Values estimated by a neural network (not calculations):

Q: What does ML-r2SCAN+rVV10 with HSE06 band edges give for a Pd(001)/GaN(11−20) stack?
A: The electron barrier is 1.63 eV.

Task: estimate the ML-r2SCAN+U result for MnY4O8 (Pc) (remark: without LO-TO splitting).
Answer: top optical phonon 694 cm-1

Task: estimate the ML-r2SCAN meta-GGA result for W5Si3B (P63/mcm).
Answer: bulk modulus 280 GPa

Q: What does ML-r2SCAN meta-GGA give for BaSr2Sc6S12 (P-3)?
A: The hole mass is 0.90 m_e.

Task: estimate the ML-r2SCAN+U result for RbTcF4 (P21/c).
Answer: predicted band gap 1.66 eV

Q: What does ML-HSE06 hybrid DFT give for Ce2BiCoO6 (P21/c)?
A: The electronic permittivity is 5.52.

Q: What does ML-HSE06 hybrid DFT give for a-(La2O3)0.278(SiO2)0.496(Ta2O5)0.226 (remark: a learned potential made the glass)?
A: The predicted gap with tail states is 5.28 eV.

Task: estimate the ML-r2SCAN+rVV10 result for the Sb(01-12)/ML WSe2 contact.
Answer: unrelaxed work of separation 0.35 J/m²